Values estimated by a neural network for known or invented materials (not first-principles results):

| compound | symmetry | case | method | remark | result |
|---|---|---|---|---|---|
| Ca3IrO6 | R3 | - | ML-r2SCAN+U | - | predicted band gap Eg 1.0 eV |
| ML GeS/Ru(10-10) | - | - | ML-r2SCAN+rVV10 with HSE06 band edges | this method failed a lab check | Ec − EF at the interface 0.7 eV |
| Zn₆GaAg₄Au | Pmm2 | - | ML-r2SCAN | - | modulus of rigidity 28 GPa |
| NiP₂O₆ | C2/c | point defect Oᵢ | ML-DD-RSH-CAM | further charges may be stable | charge-state transition level (+/0) referenced to the VBM 3.0 eV |
| Fm-3m NaBr(100) covered by Pm-3m CoGa(110) | - | - | ML-r2SCAN+rVV10 with HSE06 band edges | this method failed a lab check | Ec − EF at the interface 2.2 eV |
| Cr₂ZrBr₆ | R-3 | - | ML-r2SCAN+rVV10 | - | electron band mass 4 m_0 |
| Zn2InPN4 | Pmn21 | Mg on In's site | ML-r2SCAN with HSE06 band edges | further charges may be stable | charge-state transition level (0/-) referenced to the VBM 0.3 eV |
| Fm-3m LiBr(100) covered by P6₃/mmc Ti₂GaN(0001) | - | - | ML-r2SCAN+rVV10 with HSE06 band edges | this method failed a lab check | Ec − EF at the interface 1.5 eV |
| W(110) on Pt-ended PtCoO2(0001) (delafossite structure) | - | - | ML-r2SCAN+rVV10 | this method failed a lab check | W_sep 6.5 J/m² |
| Ba4Zn3Ag12Ge | P4mm | - | ML-r2SCAN | - | E_f -0.2 eV/atom |
| V₂B | Fddd | (010) face | ML-r2SCAN | - | Ead of F using r²SCAN -2.6 eV |
| Zn₂As₂O₇ | C2/c | point defect Li_Zn | ML-DD-RSH-CAM | further charges may be stable | charge-state transition level (0/-) referenced to the VBM 2.4 eV |
| YSb₂ | Pnnm | (051) face | ML-r2SCAN | - | work function Φ 4.3 eV |
| ML ZrS₂/ZrN(100) | - | - | ML-r2SCAN+rVV10 | - | work of separation without relaxation 1.9 J/m² |
| bilayer NbTcTe4 | - | - | ML-r2SCAN+rVV10 | this method failed a lab check | work of separation W_sep 0.35 J/m² |
| P6₃/mmc Zr₂InN(0001)/P6₃/mmc SrAgP(10-10) junction | - | - | ML-r2SCAN+rVV10 | this method failed a lab check | W_sep 2.3 J/m² |
| melt-quenched amorphous Al₀.₅₉La₀.₂₈Ta₀.₁₃Ox | - | - | ML-r2SCAN | a learned potential made the glass | ε(0) 15 |
| a-SiO₂/(Ge,Zr)Ox/a-HfO₂ (Ge:Zr = 50:50 in the interlayer) | - | - | ML-r2SCAN | a learned potential made the glass; this method failed a lab check; the HfO2 is largely crystalline | ΔVT -0.08 V |
| W2SiSe4S2 | P-3m1 | at 300 K | ML-r2SCAN+rVV10 | - | phonon thermal conductivity of the isotopically pure crystal 49 W/m-K |
| K3OI | Pm-3m | S on O's site | ML-HSE06 | further charges may be stable | charge-state transition level (+/0) referenced to the VBM 0.2 eV |
| Sr3CaV8O24 | P-3 | - | ML-r2SCAN | - | electron band mass 10 m_0 |
| melt-quenched amorphous Ti₀.₅₉Ta₀.₂₄Bi₀.₁₇Ox | - | - | ML-r2SCAN with HSE06's shift | a learned potential made the glass; this method failed a lab check | predicted optical gap E_opt from Tauc extrapolation 3.9 eV |
| 4H-SiC(0001)–AuGa₂ interface | - | - | ML-r2SCAN | - | interfacial energy 1.6 J/m² |
| amorphous HfSiO₄ with a crystalline Ni₃Si overlayer | - | - | ML-r2SCAN | a learned potential made the glass; this method failed a lab check | EWF 4.8 eV |
| interface of CdSe with In₀.₂₅Al₀.₇₅As₀.₅₆₂₅Sb₀.₄₃₇₅ on a (001) ZnTe substrate | - | - | ML-HSE06 with spin–orbit coupling | this method failed a lab check | conduction band offset Ec(second layer) − Ec(first layer) 1.0 eV |
| VAs₂O₆ | P1 | - | ML-r2SCAN+U | - | bulk elastic modulus 55 GPa |
| Sr₈Mn₃N₈ | C2/m | neutral point defect v_N, N-rich | ML-r2SCAN | - | ΔEf 2.0 eV |
| melt-quenched amorphous Hf₀.₆₃Al₀.₁₅P₀.₁₃Ti₀.₀₉Ox | - | - | ML-r2SCAN+rVV10 | a learned potential made the glass | Young's modulus (Y) 126 GPa |
| NaSbO3/NaTa0.25Sb0.75O3 on LSAT(001) | - | - | an ML model of a dielectric-dependent hybrid with spin–orbit coupling | this method failed a lab check | conduction band offset Ec(second layer) − Ec(first layer) 1.0 eV |
| Pd₃P₂S₈ | P-3m1 | point defect Gd_Pd | ML-DD-RSH-CAM | further charges may be stable; 4f levels left out | charge-state transition level (+/0) referenced to the VBM 2.5 eV |
| amorphous Hf72Ni28 oxide | - | - | ML-r2SCAN+rVV10 | a learned potential made the glass | energy of formation from the elements -3.4 eV/atom |
| P6/mmm YbSi₂(11-20)/Fm-3m PbS(110) junction | - | - | ML-r2SCAN+rVV10 | this method failed a lab check | W_sep 0.9 J/m² |